In7Ge3B2 (R-3m) was studied in ML-r2SCAN, where its phonon-limited resistivity at 300 K equals 36.6 μΩ cm.
Within ML-r2SCAN+rVV10 with HSE06 band edges, silver indium selenide (110) grown on cubic gallium nitride (100) is found to have a valence offset (film less substrate) of 1.24 eV.
Within ML-r2SCAN+rVV10, C15H13P3O5CuEu (P-1) is found to have an estimated band gap of 0.21 eV.
GaAs/InAs0.75P0.25 on InP(001) was studied in ML-HSE06+SOC (remark: this method failed a lab check), where its electron barrier from the first layer into the second equals -0.26 eV.
La<sub>2</sub>NiPd<sub>3</sub>Ru<sub>4</sub>Zr<sub>6</sub> (P-42m) was studied in ML-r2SCAN, where its shear modulus equals 41.3 GPa.
Within ML-r2SCAN+rVV10, Te<sub>0.52</sub>Sb<sub>0.35</sub>Ag<sub>0.13</sub> glass (remark: a learned potential made the glass) is found to have a Young's modulus of 25.1 GPa.
amorphous SiO2/HfO2 with an oxide layer of 50% In and 50% Th was studied in ML-r2SCAN (remark: a learned potential made the glass; this method failed a lab check; the HfO2 is largely crystalline), where its threshold shift equals -0.214 V.
A nitrogen-on-hydrogen antisite defect (N<sub>H</sub>) in C<sub>8</sub>H<sub>5</sub>NO<sub>3</sub> (P2<sub>1</sub>/c) was studied in ML-r2SCAN with HSE06 band edges (remark: further charges may be stable), where its transition level above valence band (0/-1) equals 2.79 eV.
Within ML-HSE06, magnesium substituting for lithium (Mg<sub>Li</sub>) in BLi<sub>3</sub>S<sub>3</sub> (Pnma) (remark: further charges may be stable) is found to have a transition level above valence band (0/-1) of 3.80 eV.
1L h-BN in contact with cadmium(10-10) was studied in ML-r2SCAN+rVV10, where its unrelaxed work of separation equals 0.31 J/m².
BrC<sub>12</sub>F<sub>23</sub> (P1) was studied in ML-rev-vdW-DF2, where its formation energy equals -1.20 eV/atom.
Within ML-HSE06, magnesium substituting for aluminum (Mg<sub>Al</sub>) in gallium aluminum arsenide (GaAl<sub>4</sub>As<sub>5</sub>) (Imm2) (remark: further charges may be stable) is found to have a transition level above valence band (0/-1) of 0.04 eV.
Within ML-r2SCAN, samarium bismuth oxide (Sm<sub>3</sub>BiO<sub>6</sub>) (R-3) is found to have a shear modulus of 49.0 GPa.
AgNbO3/CaSn0.5Ge0.5O3 on LaGaO3(001) was studied in an ML model of a dielectric-dependent hybrid+SOC (remark: this method failed a lab check), where its hole barrier from the first layer into the second equals 1.51 eV.
Within ML-HSE06, the (01-13) face of scandium oxide (Sc<sub>2</sub>O<sub>3</sub>) (P-3m1) (from the bulk band edges) is found to have an ionization energy of 6.75 eV.
Within ML-r2SCAN, amorphous Co82Sc13Ta5 (remark: a learned potential made the glass) is found to have a density of 8.36 g/cm³.